{"formula": "Al2Zr3Rh3", "sg": "P63/mcm", "xc": "ML-DFT (r2SCAN)", "estimated E_gap [eV]": 0.0}
{"formula": "Cu3Au(111)/Hf-terminated SrHfO3(010) (orthorhombic perovskite structure)", "xc": "ML-r2SCAN+rVV10 with HSE06 band edges", "Ec − EF at the interface [eV]": 2.7}
{"formula": "(100)-oriented La4GeTe2Se surface", "sg": "I4/mmm", "xc": "an ML model of the study of adsorption in HSE06 (starting from r2SCAN+rVV10's structures)", "Ead of H using HSE06 [eV]": 0.0}
{"formula": "amorphous SiO2/HfO2 interface modified by an oxide layer of 50 at.% Gd and 50 at.% Rb on a cation basis", "xc": "ML-DFT (r2SCAN)", "remark": "a learned potential made the glass; this method failed a lab check; the HfO2 is largely crystalline", "Vt shift [V]": -1.23}